Properties predicted by machine learning for real and hypothetical materials:

| Formula | Symmetry | Method | Remark | Highest optical phonon frequency at Γ [cm-1] |
|---|---|---|---|---|
| orthorhombic Fe6NiOF14 | Pnnm | ML-r2SCAN+U | without LO-TO splitting | 622 |
| NbVZnO5 | P-1 | ML-r2SCAN meta-GGA | without LO-TO splitting | 817 |